Surrogate-model predictions.

With ML-r2SCAN with HSE06 band edges, we obtain for TiCo<sub>2</sub>Ga on a ZnO (0001) substrate (remark: this method failed a lab check) an n-type SBH of -0.8 eV.

Calculations on ScNi<sub>2</sub> on a β-Ga<sub>2</sub>O<sub>3</sub> (001) substrate with ML-r2SCAN with HSE06 band edges (remark: this method failed a lab check) yield an n-type SBH of 0.0 eV.